Surrogate-model predictions

[surrogate r²SCAN+rVV10] orthorhombic TlAgTe(001) with an α-Cr2O3(0001) overlayer: work of separation = 1.15 J/m²
[surrogate r²SCAN+rVV10] Ti(0001) coating on rutile-structured TiO2(100) (remark: this method failed a lab check: a work of adhesion's change between two substrates): work of separation = 3.29 J/m²